Read every value below as a machine-learned estimate of what the stated method would give, not as a calculation or measurement. Some random noise has been added.

For the binding energy for substitutional Pt on the Sr site with Si on the Sr sublattice as its nearest neighbour in SrTiO3 (I4/mcm) (remark: all defects neutral), the surrogate HSE06 value is about 0.6 eV.
The value we adopt for the surrogate HSE06 pairing energy (isolated neutral defects minus neutral pair, positive if bound) of the Cu_i defect and the Au interstitial on neighbouring sites in anatase TiO2 is 1.5 eV.
With the surrogate HSE06 functional, the neutral binding energy (referenced to the two isolated neutral defects, positive if pairing is favoured) for a defect pair in SrTiO3 (I4/mcm) with an interstitial Na atom next to substitutional B on the Ti site works out to 4.2 eV.
Within surrogate HSE06, the defect-pair binding energy (all species neutral, positive for attraction) for one Nb atom in an interstitial position immediately neighbouring an interstitial Cu atom in HfSiO4 comes to 0.17 eV.
Our surrogate HSE06 estimate of the pair binding energy for a single Li atom replacing La and a vacancy on the O sublattice side by side in rhombohedral LaAlO3 (remark: all defects neutral) is 5.74 eV.
Q: What is the surrogate HSE06 neutral complex binding energy for Ti at an interstitial site next to As at a site normally held by Si in ZrSiO4 (I41/amd)? A: 1.8 eV.
In the surrogate HSE06 description of monolayer MoSe2 with a single Ti adatom sitting right next to an added vanadium atom on top of the layer, the association energy (energy released on pairing, with all species neutral) is about 2.6 eV.
For a system consisting of the C-on-O substitution adjacent to the Sr-on-Ce substitution in CeO2 (Fm-3m), the surrogate HSE06 binding energy (cost of moving the two defects far apart, all species neutral) is -0.94 eV.
Here the neutral complex binding energy for a single F interstitial and a single Mo interstitial side by side in ZrSiO4 (I41/amd) is given by surrogate HSE06 as 4.77 eV.
The entry for the first-neighbour pair formed by the B_i defect and Ba occupying one Be site in BeO (P63mc) (remark: all defects neutral) records the surrogate HSE06 pair binding energy as about 1.23 eV.
The predicted complex binding energy (sum of the two neutral formation energies minus that of the neutral pair) for Te substituting for O adjacent to a single La atom replacing Al in α-Al2O3, using surrogate HSE06, is about 0.7 eV.
Result for Mn on the Ca sublattice paired with the Ru interstitial at nearest-neighbour distance in CaF2, surrogate HSE06 level, neutral binding energy (referenced to the two isolated neutral defects, positive if pairing is favoured): about 3.08 eV.
